Throughout this document, values are a machine-learned model's estimates of what the named functional would produce, not calculations or measurements. Some random noise has been added.

As for the Rh(001)-on-spinel-type ZnAl₂O₄(001) interface carrying Cl at an areal density of 4.6 nm^-2 (remark: not checked against measurements), the relaxed work of separation (impurity left on the energetically preferred surface) with ML-estimated r2SCAN comes out at 0.0 J m-2.
For the Eb (energy released on pairing) for neutral defects of the C_N–Niᵢ pair in wurtzite gallium nitride (P6₃mc, no. 186), ML-estimated HSE06 yields about 3.3 eV.
With ML-estimated r2SCAN, the dopant segregation energy (positive if the dopant prefers the semiconductor interior to every interface site) for a single Zn atom replacing Si in the interfacial region of NiGe/Si(110) (remark: an idealized interface) is about -1.7 eV.
The ML-estimated HSE06 pairing energy for neutral pair from neutral constituents (> 0 is attractive) for the complex formed by N-site S and an interstitial Ti atom in zincblende BN is 0.1 eV.
The entry for an interstitial N atom at the PtGa₂/Ge(111) interface (remark: an idealized interface) records the ML-estimated r2SCAN segregation energy (final minus initial energy as the dopant leaves the semiconductor interior for the best interface site) as -0.86 eV.
Evaluating the binding energy of the complex (positive means attraction) for neutral defects for Clᵢ–Nbᵢ in α-Ge with ML-estimated HSE06 gives 0.26 eV.
Going by ML-estimated HSE06, the association energy (neutral pair from neutral constituents, isolated defects minus complex) for F on O's site next to Pd on Al's site in theta-Al2O3 (C2/m) should be 1.95 eV.
For Ni(001) on In₂O₃(110) (bixbyite type) with a sheet density of 1.1e15 C atoms per cm² between them (remark: not checked against measurements), we find the ML-estimated r2SCAN work of separation to be 1.30 J m-2.
In the case of the S_Si substitutional defect at the interface that Si(001) forms with TiPdGe (remark: an idealized interface), the interfacial segregation energy from ML-estimated r2SCAN is -2.6 eV.
